# Surrogate-model predictions

We ran ML-r2SCAN+U shifted to the HSE06 gap on NpVO3 (R-3m) and found that its long-wavelength refractive-index anisotropy is 0.202.